Rough figures, taken from calculations and perturbed at random

Calculations on a Ga–vacancy defect pair (Ga<sub>Si</sub>–V<sub>Si</sub>) in 4H-silicon carbide (P6<sub>3</sub>mc, No. 186) with approximate HSE (remark: Ga_Si–v_Si(+1) can rearrange into a lower defect; Ga_Si–v_Si(0) can rearrange into a lower defect; Ga_Si–v_Si can rearrange into a lower defect; at or just beyond a band edge in HSE06) yield a trap level E<sub>t</sub> − E<sub>v</sub> (1+/0) of 0.24 eV.
Calculations on a N–Ta defect pair (N<sub>Se</sub>–Ta<sub>W</sub>) in 2H-tungsten diselenide with approximate HSE yield a trap level E<sub>t</sub> − E<sub>v</sub> (0/1−) of 0.73 eV.
Calculations on a Ga–N defect pair (Ga<sub>As</sub>–N<sub>As</sub>) in cubic gallium(III) arsenide with approximate HSE yield a trap level E<sub>t</sub> − E<sub>v</sub> (1−/2−) of 0.68 eV.
With approximate HSE, we obtain for a Cl–S defect pair (Cl<sub>O</sub>–S<sub>O</sub>) in monoclinic gallium(III) oxide (remark: Cl_O–S_O(+5) may not be converged) a trap level E<sub>t</sub> − E<sub>v</sub> (5+/3+) of 1.09 eV.
With approximate HSE, we obtain for a F–Nb defect pair (F<sub>O</sub>–Nb<sub>Ti</sub>) in rutile titania (P4<sub>2</sub>/mnm, No. 136) (remark: sensitive to the host's soft mode) a trap level E<sub>t</sub> − E<sub>v</sub> (2+/1+) of 2.86 eV.
With approximate HSE, we obtain for a Li–P defect pair (Li<sub>Ga</sub>–P<sub>N</sub>) in wurtzite gallium(III) nitride (remark: Li_Ga–P_N(+4) can rearrange into a lower defect; Li_Ga–P_N(+4) has rearranged away from the named sites; Li_Ga–P_N(+2) can rearrange into a lower defect; Li_Ga–P_N can rearrange into a lower defect) a trap level E<sub>t</sub> − E<sub>v</sub> (4+/2+) of -0.37 eV.
With approximate HSE, we obtain for a substitutional N atom in diamond-cubic germanium a trap level E<sub>t</sub> − E<sub>v</sub> (1+/0) of 0.16 eV.
Calculations on an In–H defect pair (In<sub>Sn</sub>–H<sub>i</sub>) in rutile stannic oxide (P4<sub>2</sub>/mnm, No. 136) with approximate HSE yield a trap level E<sub>t</sub> − E<sub>v</sub> (1+/0) of 0.59 eV.
Calculations on a Ga–F defect pair (Ga<sub>Zr</sub>–F<sub>i</sub>) in m-zirconium dioxide with approximate HSE (remark: Ga_Zr–F_i(+1) can rearrange into a lower defect; a lower state of Ga_Zr–F_i(+1) may be missing) yield a trap level E<sub>t</sub> − E<sub>v</sub> (1+/0) of 0.76 eV.
With approximate HSE, we obtain for Mg on Hf's site next to N on O's site in HfO2 (Pca21) (remark: the host may rearrange around Mg_Hf–N_O(+5); Mg_Hf–N_O(+5) may not be converged) a trap level E<sub>t</sub> − E<sub>v</sub> (5+/3+) of 1.05 eV.
Calculations on a Cl substitutional on S in zinc-blende ZnS (F-43m, No. 216) with approximate HSE (remark: the host may rearrange around Cl_S(-1); at or just beyond a band edge in HSE06) yield a trap level E<sub>t</sub> − E<sub>v</sub> (1+/1−) of 3.42 eV.
With approximate HSE, we obtain for an O–S defect pair (O<sub>C</sub>–S<sub>C</sub>) in carbon (C) (Fd-3m, No. 227) (remark: O_C–S_C(0) has rearranged away from the named sites; O_C–S_C(-1) has rearranged away from the named sites) a trap level E<sub>t</sub> − E<sub>v</sub> (0/1−) of 3.84 eV.
With approximate HSE, we obtain for La on Zr's site next to N on O's site in ZrSiO4 (I41/amd) (remark: La_Zr–N_O(+5) may not be converged; La_Zr–N_O(+4) may not be converged; the host may rearrange around La_Zr–N_O(+4); the host may rearrange around La_Zr–N_O(+5)) a trap level E<sub>t</sub> − E<sub>v</sub> (5+/4+) of -0.2 eV.
With approximate HSE, we obtain for a Zn–vacancy defect pair (Zn<sub>Al</sub>–V<sub>N</sub>) in wurtzite aluminum nitride (remark: at or just beyond a band edge in HSE06) a trap level E<sub>t</sub> − E<sub>v</sub> (2−/3−) of 5.86 eV.
Calculations on a N–vacancy defect pair (N<sub>O</sub>–V<sub>O</sub>) in bixbyite indium(III) oxide with approximate HSE (remark: the host may rearrange around N_O–v_O(+4)) yield a trap level E<sub>t</sub> − E<sub>v</sub> (4+/1+) of 0.57 eV.
With approximate HSE, we obtain for C on O's site next to Y on Zr's site in HfZrO4 (Pc) (an ordered alloy) a trap level E<sub>t</sub> − E<sub>v</sub> (1−/2−) of 3.66 eV.
Calculations on a vacancy–vacancy defect pair (V<sub>O</sub>–V<sub>Ti</sub>) in tetragonal STO with approximate HSE (remark: sensitive to the host's soft mode; the perfect host can distort, which the reference lacks; the host may rearrange around v_O–v_Ti(+1)) yield a trap level E<sub>t</sub> − E<sub>v</sub> (1+/2−) of 1.66 eV.
With approximate HSE, we obtain for an O–H defect pair (O<sub>P</sub>–H<sub>i</sub>) in zinc-blende gallium(III) phosphide (F-43m, No. 216) (remark: at or just beyond a band edge in HSE06) a trap level E<sub>t</sub> − E<sub>v</sub> (0/2−) of 2.16 eV.